Approximate values from a learned model for real and hypothetical materials

We ran ML-LDA on YAg13As5 (space group P42/mnm) and found that its formation energy from the elements is -0.10 eV/atom. We ran ML-r2SCAN+rVV10 on FrBaNa2SbS7 (space group R3m, No. 160) and found that its formation energy from the elements is -1.06 eV/atom. When Lu8AlCr4Ga3O24 (space group Cm, No. 8) is calculated with ML-r2SCAN+U, the formation energy from the elements is -3.20 eV/atom. We ran ML-r²SCAN on LaTa3S6 (lanthanum tantalum sulfide) (space group P6322, No. 182) and found that its formation energy from the elements is -1.60 eV/atom.